Rh2Ge3Se3 in #148, N_Se center
functional: ML-r2SCAN with HSE06 band edges
remark: further charges may be stable
ε(0/-) − E_v: 0.03 eV

amorphous 70P2O5–27Nb2O5–3Lu2O3 (mol%)
functional: ML-r2SCAN with HSE06's shift
remark: a learned potential made the glass; this method failed a lab check
predicted E_g (Tauc): 4.34 eV

Mo/AlN(0001) interface
functional: ML-r2SCAN with HSE06 band edges
remark: this method failed a lab check
n-SBH: 2.78 eV

amorphous 70.4Al2O3-26.1SiO2-3.5Y2O3 (mol%)
functional: ML-HSE06 hybrid DFT
remark: a learned potential made the glass
predicted band gap (tail states included): 5.38 eV

LaGa2 on GaN(000-1)
functional: ML-r2SCAN with HSE06 band edges
remark: this method failed a lab check
n-SBH: 1.02 eV

amorphous SiO2/HfO2 with an oxide layer of 75% Sm and 25% Ga
functional: ML-r2SCAN meta-GGA
remark: a learned potential made the glass; this method failed a lab check; the HfO2 is largely crystalline
ΔV_th: -0.390 V

In0.3125Al0.3125Ga0.375As0.25P0.75/In0.25Al0.75As0.8125P0.1875 on AlAs0.75P0.25(110)
functional: ML-HSE06+SOC
remark: this method failed a lab check
E_c(In0.25Al0.75As0.8125P0.1875) - E_c(In0.3125Al0.3125Ga0.375As0.25P0.75): -0.24 eV

Pr6Ti2MnZn3O18 in P-1
functional: ML-r2SCAN+U
formation energy from the elements: -3.12 eV per atom

β-Ba2TiO4(10-1) with a fergusonite GdNbO4(110) overlayer
functional: ML-r2SCAN+rVV10 with HSE06 band edges
remark: 4f levels left out
E_v(GdNbO4) - E_v(Ba2TiO4): 0.01 eV

YOF in P21/m, at 300 K
functional: ML-r2SCAN meta-GGA
lattice thermal conductivity without isotope scattering: 10.1 W m⁻¹ K⁻¹

WIr/Cd2SeTe(001) interface
functional: ML-r2SCAN meta-GGA
γ_int: 1.49 J/m^2

NaGdSc3SiBO10 in #5
functional: ML-PBE0
static relative permittivity: 13.6

Sr3V2O7 in #8
functional: ML-r2SCAN+U
CBM effective mass: 2.40 m₀

bilayer TaOsSe4
functional: ML-r2SCAN+rVV10
remark: this method failed a lab check
ideal work of separation: 0.356 J/m^2

Ge2Se3S in #5, Se vacancy hopping, ion charge: 2, path: the easiest
functional: ML-r2SCAN+rVV10 on a learned potential's paths
diffusion energy barrier: 0.89 eV

TiAl2Ge in #156
functional: ML-r2SCAN meta-GGA
plasma energy: 3.75 eV